{"formula": "tetragonal Zr5Ti9Cu6Ir8Rh12", "sg": "P4/mmm", "xc": "ML-r²SCAN", "rigidity modulus [GPa]": 98}
{"formula": "monoclinic Ca2Mg2P3", "sg": "C2/m", "xc": "ML-r²SCAN", "rigidity modulus [GPa]": 41.0}
{"formula": "CsSmCuO3", "sg": "Immm", "xc": "ML-r2SCAN+U", "rigidity modulus [GPa]": 39.6}
{"formula": "orthorhombic Li2Pr2NiTe2O9", "sg": "Cmce", "xc": "ML-r²SCAN", "rigidity modulus [GPa]": 45.8}
{"formula": "Hf4V7Ge4", "sg": "P-43m", "xc": "ML-r²SCAN", "rigidity modulus [GPa]": 69}
{"formula": "cubic Fr3Co(BO3)2Br", "sg": "Fd-3", "xc": "ML-r2SCAN+U", "rigidity modulus [GPa]": 13.7}
{"formula": "rhombohedral Ba9TlAs2N3", "sg": "R3m", "xc": "ML-r2SCAN+rVV10", "rigidity modulus [GPa]": 11.1}
{"formula": "Ca2Nb2C3", "sg": "C2/m", "xc": "ML-r²SCAN", "rigidity modulus [GPa]": 65}
{"formula": "monoclinic LaMgB5O10", "sg": "P21/c", "xc": "ML-r²SCAN", "rigidity modulus [GPa]": 85}
{"formula": "monoclinic Pr2MgGeO6", "sg": "P21/c", "xc": "ML-r²SCAN", "rigidity modulus [GPa]": 92}
{"formula": "CsSr3Hg4Sb4Pt4", "sg": "Fmmm", "xc": "ML-r²SCAN", "rigidity modulus [GPa]": 15.5}
{"formula": "triclinic CaYAlHfO6", "sg": "P-1", "xc": "ML-r²SCAN", "rigidity modulus [GPa]": 103}
{"formula": "cubic DySi4In", "sg": "F-43m", "xc": "ML-r²SCAN", "rigidity modulus [GPa]": 29.5}
{"formula": "Rh2SnS3", "sg": "P-3m1", "xc": "ML-r2SCAN+rVV10", "rigidity modulus [GPa]": 54}
{"formula": "triclinic C10H10N4", "sg": "P-1", "xc": "ML-r2SCAN+rVV10", "rigidity modulus [GPa]": 5.7}
{"formula": "monoclinic TaNb3Ir5Ga", "sg": "P2/m", "xc": "ML-r²SCAN", "rigidity modulus [GPa]": 111}